| formula | space group | case | method | remark | result |
|---|---|---|---|---|---|
| tetragonal AlInP2(112) [zincblende (110)] on an orthorhombic LaInO3(100) substrate | - | - | ML-r2SCAN+rVV10 with HSE06 band edges | - | VBO (AlInP2 relative to LaInO3) 2.26 eV |
| single-layer WS2 channel with an a-Al0.7In0.3O1.5 dielectric | - | - | ML-r2SCAN with hybrid band edges | a learned potential made the glass; this method failed a lab check | CBO (Al0.7In0.3O1.5 relative to WS2) 0.26 eV |
| HgHfF6 | R-3, No. 148 | - | ML-HSE06 | - | predicted band gap 5.57 eV |
| Zn2GaSbN4 | Pc, No. 7 | In substitutional on Ga | an ML model of the study of a defect (r2SCAN, against HSE06's band edges, with one trapped carrier's self-interaction removed) | further charges may be stable | formation energy of the defect with the Fermi level at mid-gap, under growth conditions that favour it 0.40 eV |
| CuIn3P2Te2 | P-4m2, No. 115 | Sn substitutional on In | ML-DD-RSH-CAM | further charges may be stable | (+/0) thermodynamic transition level above the valence band edge 0.93 eV |
| RbAlI3Br | Pnma | (010) surface | ML-RPBE | - | energy of hydrogen adsorption with the revised Perdew–Burke–Ernzerhof (RPBE) functional 1.78 eV |
| amorphous Si23.3Y9.7Mg2.9O64.1 | - | - | ML-r2SCAN | a learned potential made the glass | formation energy -3.15 eV atom⁻¹ |
| amorphous Si19.1Sc12Ti4.2O64.7 | - | - | ML-r2SCAN | a learned potential made the glass | formation energy -3.17 eV atom⁻¹ |
| InBiGa2O6 | Pmc21, No. 26 | (010) surface | ML-r2SCAN | - | surface formation energy 0.97 J/m^2 |
| Pt | Fm-3m | dilute Ti solute | ML-r2SCAN | - | heat of solution ΔH_sol from the pure element -4.15 eV |
| Pb3O2 | Pmmn, No. 59 | (011) surface | ML-r2SCAN | - | surface formation energy 0.20 J/m^2 |
| Ta3Ti2Mn2Cr3 | P4/mmm, No. 123 | tantalum–chromium anti-site defect pair, charge: 0 | ML-r2SCAN | - | formation energy of a pair of neighbouring anti-site defects 0.09 eV |